# Learned estimates of DFT results for known or invented materials (not calculations)

With ML-DFT (r2SCAN), we obtain for Tl$_{2}$Cd(SeO$_{3}$)$_{2}$ (R-3m) a static relative permittivity of 19.7.